Predictions of a model fitted to DFT for materials that may not exist (not first-principles results)

formula	theory	remark	ΔE<sub>f</sub> [eV per atom]
S<sub>36</sub>Se<sub>35</sub>As<sub>23</sub>Ge<sub>6</sub> glass	ML-r2SCAN+D3	a learned potential made the glass	-0.05
Se<sub>55</sub>As<sub>36</sub>Ga<sub>9</sub> glass	ML-r2SCAN+D3	a learned potential made the glass	-0.14
Te<sub>54</sub>Ge<sub>33</sub>Si<sub>13</sub> glass	ML-r2SCAN+D3	a learned potential made the glass	0.05
Al<sub>2</sub>O<sub>3</sub>-MgO-Ta<sub>2</sub>O<sub>5</sub>-SiO<sub>2</sub> glass (21.9 mol% SiO<sub>2</sub>, 21.2 mol% Al<sub>2</sub>O<sub>3</sub> and 15.8 mol% Ta<sub>2</sub>O<sub>5</sub>, balance MgO)	ML-r2SCAN	a learned potential made the glass	-3.01
Sc<sub>2</sub>O<sub>3</sub>-MgO-SiO<sub>2</sub> glass (28.1 mol% MgO and 15.6 mol% SiO<sub>2</sub>, balance Sc<sub>2</sub>O<sub>3</sub>)	ML-r2SCAN	a learned potential made the glass	-3.38
amorphous S85La15 oxynitride with 37% N	ML-r2SCAN	a learned potential made the glass	-1.69
S<sub>42</sub>Sb<sub>21</sub>Hg<sub>19</sub>Si<sub>18</sub> glass	ML-r2SCAN+D3	a learned potential made the glass	-0.39
S<sub>39</sub>Se<sub>35</sub>As<sub>21</sub>Si<sub>5</sub> glass	ML-r2SCAN+D3	a learned potential made the glass	-0.07
Si<sub>0.63</sub>La<sub>0.3</sub>Sr<sub>0.07</sub>O<sub>x</sub>N<sub>y</sub> glass (N/(N+O) = 0.21)	ML-r2SCAN	a learned potential made the glass	-2.79
Al<sub>2</sub>O<sub>3</sub>-SiO<sub>2</sub>-Sc<sub>2</sub>O<sub>3</sub> glass (33.8 mol% Al<sub>2</sub>O<sub>3</sub> and 4.1 mol% Sc<sub>2</sub>O<sub>3</sub>, balance SiO<sub>2</sub>)	ML-r2SCAN	a learned potential made the glass	-3.05
amorphous Si13Sb7Te80	ML-r2SCAN+D3	a learned potential made the glass	0.07
Se<sub>36</sub>Ge<sub>23</sub>Ga<sub>14</sub>Si<sub>14</sub>Te<sub>13</sub> glass	ML-r2SCAN+D3	a learned potential made the glass	-0.19
amorphous As36Ge10Si12Te42	ML-r2SCAN+D3	a learned potential made the glass	0.07
Si<sub>0.49</sub>La<sub>0.43</sub>Al<sub>0.08</sub>O<sub>x</sub>N<sub>y</sub> glass (N/(N+O) = 0.2)	ML-r2SCAN	a learned potential made the glass	-2.92
Si<sub>0.71</sub>Ti<sub>0.29</sub>O<sub>x</sub>N<sub>y</sub> glass (N/(N+O) = 0.39)	ML-r2SCAN	a learned potential made the glass	-2.14
Ti<sub>0.53</sub>Si<sub>0.47</sub>O<sub>x</sub>N<sub>y</sub> glass (N/(N+O) = 0.22)	ML-r2SCAN	a learned potential made the glass	-2.48